compound, space group, method, G [GPa]
tetragonal PdSi2SrZn, I-4m2, ML-r2SCAN, 54
hexagonal Pd2Sb3, P63/mmc, ML-r2SCAN, 25.2